According to ML-r2SCAN, YCu5Ga [Pnma] has an E_form of -0.25 eV per atom.